Machine-learning estimates, not calculations

4H-SiC, boron–fluorine defect pair (B_Si–F_C) by surrogate HSE06 (remark: shallow levels aren't counted) -> (+2/+1) level relative to the valence band maximum 1.81 eV
α-Al2O3, silicon–iron defect pair (Si_O–Fe_i) by surrogate HSE06 (remark: shallow levels aren't counted) -> (0/-1) level relative to the valence band maximum 5.55 eV
GaN, boron–strontium defect pair (B_Ga–Sr_Ga) by ML-HSE06 -> association energy (> 0 is attractive) for (B_Ga-Sr_Ga)• formed from B_Ga× + Sr_Ga• 1.07 eV
MgO, iron–beryllium defect pair (Fe_Mg–Be_i) by ML-HSE06 -> association energy (> 0 is attractive) for Fermi energy at the conduction band edge 1.09 eV
Al, migration of the O_Al–v_Al pair by ML-predicted r2SCAN -> migration barrier 0.83 eV
α-quartz SiO2, diffusion of interstitial bismuth, q=+1 by ML-r2SCAN -> migration barrier 0.48 eV
c-BN, gallium–magnesium defect pair (Ga_B–Mg_B) by ML-estimated HSE06 -> association energy (> 0 is attractive) for (Ga_B-Mg_B)′ formed from Ga_B× + Mg_B′ -0.28 eV
AlN, sodium–vacancy defect pair (Na_Al–v_N) by estimated HSE06 (remark: shallow levels aren't counted) -> (0/-1) level relative to the valence band maximum 2.2 eV
GaSb, oxygen–zinc defect pair (O_Sb–Zn_Ga) by estimated HSE06 (remark: shallow levels aren't counted) -> (0/-2) level relative to the valence band maximum 0.7 eV
GaP, diffusion of interstitial arsenic, q=+1 by surrogate r2SCAN -> migration barrier 0.63 eV
Si, complex formed by interstitial nitrogen and interstitial vanadium by ML-predicted HSE06 -> association energy (> 0 is attractive) for (N_i-vanadium_i)• formed from N_i× + vanadium_i• 2.13 eV
InGaZnO4 [P2/m], germanium–titanium defect pair (Ge_Ga–Ti_Zn), ordered mixed crystal by ML-predicted HSE06 -> association energy (> 0 is attractive) for (Ge_Ga-Ti_Zn)••• formed from Ge_Ga• + Ti_Zn•• -0.6 eV
tetragonal GeO2, zinc–vacancy defect pair (Zn_Ge–v_Ge) by ML-predicted HSE06 -> association energy (> 0 is attractive) for Fermi energy at the conduction band edge -2.18 eV
ordered Hf0.5Zr0.5O2 [Pc], iron–potassium defect pair (Fe_i–K_i), ordered mixed crystal by ML-estimated HSE06 (remark: shallow levels aren't counted) -> (+3/+2) level's depth below the conduction band minimum 3.13 eV
ZnO, titanium–titanium defect pair (Ti_Zn–Ti_Zn) by ML-estimated HSE06 -> association energy (> 0 is attractive) for (Ti_Zn-Ti_Zn)•• formed from Ti_Zn• + Ti_Zn• -0.21 eV
monoclinic ZrO2, diffusion of interstitial nickel, q=+1 by ML-r2SCAN -> migration barrier 2.49 eV
zinc-blende BAs, carbon–lithium defect pair (C_As–Li_i) by surrogate HSE06 -> association energy (> 0 is attractive) for (C_As-Li_i)× formed from C_As′ + Li_i• 0.73 eV
MoS2 [P63/mmc], H migration by the interstitial mechanism, bulk 2H, charge +1 by surrogate r2SCAN -> migration barrier 0.6 eV
zircon-type ZrSiO4, diffusion of interstitial tantalum, q=+3 by ML-estimated HSE06 -> migration barrier 1.03 eV
wurtzite BeO [P6_3mc], chlorine–selenium defect pair (Cl_O–Se_O) by ML-estimated HSE06 (remark: shallow levels aren't counted) -> (+2/+1) level relative to the valence band maximum 1.38 eV
monoclinic Ga2O3, antimony–titanium defect pair (Sb_Ga–Ti_Ga) by estimated HSE06 (remark: shallow levels aren't counted) -> (+3/+2) level relative to the valence band maximum 2.94 eV
2H-WSe2, antimony–oxygen defect pair (Sb_W–O_i) by ML-HSE06 (remark: shallow levels aren't counted) -> (0/-1) level relative to the valence band maximum 0.07 eV
Ge, arsenic–beryllium defect pair (As_Ge–Be_i) by ML-predicted HSE06 -> association energy (> 0 is attractive) for neutral defects 0.42 eV
zinc-blende Si0.5Ge0.5, arsenic–chromium defect pair (As_Si–Cr_Si), ordered mixed crystal by ML-estimated HSE06 -> association energy (> 0 is attractive) for (As_Si-Cr_Si)× formed from As_Si• + Cr_Si′ 0.35 eV